Estimates, from a fitted model

# ML-estimated hardness [GPa]
Mo2Ti11C13 32.0
YCr2As2 3.06
Hf2ZrNb0.7NiAs4Pd2.3 6.1
Au2S3 1.43
Pd2Ir4Mg2B 7.0
orthorhombic VScB4 (Pbam) 23.6
Ti0.5V0.5C 32.8
orthorhombic Ru3Ir (Pmmn) 4.04
Al2MoS 4.46
Rh2BaS4 3.41
Na0.37Cs0.63Ag2PS4 1.67
Cr2Ti4O 8.2
Zr0.96Ti0.04O2 10.8
Hg17Sb12 0.88
Er4P6S21 1.96
ErCd9Fe4Si6 4.73
Ti0.24V0.17Zr0.136Ho0.034Mn0.17Co0.17Fe0.08 7.4
Co3Sc 3.75
Ce2NiGe2 4.74
AgCuHoS3 1.96